orthorhombic RbPtSi (space group Pnma, #62); ML-DFT (r2SCAN); shear modulus μ 13.6 GPa
R-3m KLaS2(10-14) on Fm-3m Cu(110), fit 3; ML-r2SCAN+rVV10 (remark: this method failed a lab check); separation work 1.24 J/m2
Fm-3m VH2(110) on I4/mmm Ca4P2O(001); ML-r2SCAN+rVV10 (remark: this method failed a lab check); separation work 1.25 J/m2
Ga3Ca on amorphous Al2O3; ML-DFT (r2SCAN) (remark: a learned potential made the glass; this method failed a lab check); effective metal work function 3.36 eV
orthorhombic Cs₂Bi₂O₅ (space group Imma, #74), neutral oxygen monovacancy (VO), at the O-rich extreme; ML-DFT (r2SCAN); E_f 0.71 eV
trigonal Hg₂Al₂Se₅ (space group P-3m1, #164); an ML model of an optimally tuned hybrid with spin-orbit coupling; estimated electronic band gap 1.29 eV
PdSi (101) deposited on FeSe₂ (010); ML-r2SCAN+rVV10 (remark: this method failed a lab check); separation work 1.45 J/m2
Pm-3m YMg(110) on Fm-3m NaF(100), fit 2; ML-r2SCAN+rVV10 with HSE06 band edges (remark: this method failed a lab check); n-type Schottky barrier 1.48 eV
cubic Mo (space group Im-3m, #229), Ru at infinite dilution; ML-DFT (r2SCAN); enthalpy of solution from the pure element 0.60 eV
hexagonal V₅Si₃ (space group P6₃/mcm, #193); ML-DFT (r2SCAN); plasma energy 1.93 eV
orthorhombic Cs₂RbMgH₅ (space group Immm, #71), hydrogen monovacancy (VH); ML-r2SCAN with HSE06 band edges (remark: further charges may be stable); (0/1+) CTL above the VBM 2.41 eV
orthorhombic V₄Cr₃Ru (space group Pmmm, #47); ML-DFT (r2SCAN); formation energy -0.14 eV/atom
monoclinic Cu₂HgGeTe₃S (space group Cm, #8), absolute temperature 300 K; ML-r2SCAN+rVV10; lattice thermal conductivity κ_pure of isotopically pure material 1.58 W/m·K
orthorhombic CaYMn₄In₂ (space group Pmm2, #25); ML-DFT (r2SCAN); bulk elastic modulus 56 GPa
bilayer MnS; ML-r2SCAN+rVV10 (remark: this method failed a lab check); interfacial work of separation 0.381 J/m2
Al (100)/NaBr (100) interface, lattice match 2; ML-r2SCAN+rVV10 with HSE06 band edges (remark: this method failed a lab check); n-type Schottky barrier 2.53 eV
monoclinic CoTi₂O₂(PO₄)₂ (space group P2₁/c, #14); ML-hybrid DFT (HSE06); electronic dielectric constant 3.62
orthorhombic BeSnAsP (space group I2₁2₁2₁, #24), absolute temperature 300 K; ML-DFT (r2SCAN); lattice thermal conductivity κ_pure of isotopically pure material 27.2 W/m·K
amorphous Co42Ti34Te24 oxide; ML-r2SCAN+rVV10 (remark: a learned potential made the glass); E-modulus 80 GPa
RbAu2Br3Cl3 (space group P-1); ML-r2SCAN+rVV10; hole effective mass 1.60 m_0
cubic ZnCoFe₄O₈ (space group F-43m, #216), (100) facet, from the bulk band edges; ML-DFT (r2SCAN); ionization potential (IP) 5.50 eV
amorphous Ag13S52Se35; ML-DFT (r2SCAN) (remark: a learned potential made the glass); low-frequency dielectric constant 12.3
YFeO₃ (100) deposited on PbSe (110); ML-r2SCAN+rVV10 (remark: this method failed a lab check); separation work 0.72 J/m2
tetragonal Ca₂BiAs (space group P4/mmm, #123); ML-r2SCAN+rVV10; formation energy -1.03 eV/atom
Y₂C (10-14)/ScNbO₄ (110) interface, lattice match 3; ML-r2SCAN+rVV10 with HSE06 band edges (remark: this method failed a lab check); n-type Schottky barrier 0.56 eV
tetragonal Mg₆Ti₉VRu₃ (space group P-4, #81); ML-DFT (r2SCAN); bulk elastic modulus 91 GPa
tetragonal BaAs₈PbS₈ (space group I4/m, #87); ML-hybrid DFT (HSE06); estimated electronic band gap 2.42 eV
NaCuAlF6 (space group P-31c); ML-DFT (r2SCAN); electron effective mass 35 m_0
interface of InₓGa₁₋ₓAs (x = 0.5625) with AlAs₁₋ₓSbₓ (x = 0.875), strained to InP (001); ML-HSE06 + SOC (remark: this method failed a lab check); valence-band offset (In₀.₅₆₂₅Ga₀.₄₃₇₅As minus AlAs₀.₁₂₅Sb₀.₈₇₅) -0.34 eV
trigonal PoTeSe (space group P-3m1, #164), absolute temperature 300 K; ML-r2SCAN+rVV10; lattice thermal conductivity κ_pure of isotopically pure material 2.34 W/m·K
PtTe2O5 (space group C2/c), at 300 K; ML-r2SCAN+rVV10; lattice thermal conductivity κ_pure of isotopically pure material 3.05 W/m·K
melt-quenched amorphous (MgO)₀.₇₈₈(La₂O₃)₀.₁₃₃(Al₂O₃)₀.₀₆₁(B₂O₃)₀.₀₁₈; ML-r2SCAN+rVV10 (remark: a learned potential made the glass); dens. 4.06 g/cm^3